Estimates, from a fitted model

For each compound: ML-estimated χ [eV]; ML-estimated volume per atom [Å³]
Cs₂KIr(GeN)₆ | 2.11 19.3
RbIn₄I₄Cl₉ | 3.71 33
CaY₀.₉La₀.₁AgTe₃ | 3.45 29
Sr3Sn2Te7Se12 | 4.22 29
Hf2Cu3Se7 | 4.32 22
Ir₀.₅₀₂₅Rh₀.₁₆₇₅Se₂ | 4.54 19.7
Gd2SeCl4 | 3.22 24
Zn₁.₆Sn₀.₄N₂ [P6₃mc] | 4.06 12.0
Er₂(CN₂)₃ | 2.55 14.4
CsSr2F5 | -0.55 19.9
SnH₅CN₂Cl₃ | 3.41 15.4
Ru₀.₉₅Ag₀.₀₅S₁.₉ | 4.54 14.9
SrRb₂SnO₄ [P3₁] | 1.21 18.3
Ag₂GeSe₄Sr | 4.32 25
Cd₃Ga₂S₉Sc₂ | 4.09 22
TcI4 | 4.56 37